Surrogate-model predictions

formula, space group, case, functional, result
4H-silicon carbide, -, "vanadium–vacancy pair moving on the C sublattice, q = 0", ML-HSE06 hybrid DFT, migration barrier 4.71 eV
Y3Al5O12, -, "B in interstitial configuration, q = +1, garnet", ML-predicted r2SCAN, activation energy for migration 1.25 eV
bcc Mo, -, Mo-site Ba with an adjacent Mo vacancy, ML-predicted r2SCAN, rate-limiting migration barrier 1.94 eV
GeO2, P42/mnm, "+3 state of In(i), rutile", ML-predicted HSE06, kinetic barrier to long-range diffusion 0.68 eV
CaF2, -, "La atom at an interstitial site, q = +3, fluorite-type", ML-predicted r2SCAN, diffusion barrier 3.05 eV
Cu2O, Pn-3m, "0 state of Co_i, cuprite", ML-r2SCAN, hopping barrier for long-range diffusion 0.56 eV
BAs, -, "+2 state of Si interstitial, zinc-blende", surrogate r2SCAN, kinetic barrier to long-range diffusion 1.59 eV
AlAs, F-43m, "carbon migration by the vacancy mechanism, zinc-blende, on As's site, paired with a vacancy of As, charge -2", estimated HSE06, migration enthalpy 2.61 eV
W, Im-3m, "Re_W + V_W complex, bcc", ML-estimated r2SCAN, activation energy for migration 2.05 eV
BeO, P63mc, "niobium hopping via vacancies, wurtzite, on Be's site, paired with a vacancy of Be, charge -1", estimated HSE06, activation energy for migration 2.52 eV
YOF, R-3m, "W on interstitial sites [+4], rhombohedral", ML-estimated HSE06, migration barrier 1.87 eV
AlN, P63mc, "mobile interstitial Ba, q = +2, wurtzite", ML-estimated r2SCAN, migration energy 1.18 eV
TiO₂, I4₁/amd, "interstitial vanadium diffusion, anatase, triply positive", estimated r²SCAN, migration barrier 1.07 eV
bixbyite In2O3, -, diffusing Pt interstitials with charge 0, estimated HSE06, migration barrier 1.38 eV
Ga2O3, C2/m, "P on interstitial sites, q = -1, β-phase", surrogate HSE06, rate-limiting migration barrier 0.91 eV
Ir, Fm-3m, "vacancy-mediated P diffusion, fcc, on Ir's site, paired with a vacancy of Ir", surrogate r2SCAN, migration enthalpy 1.61 eV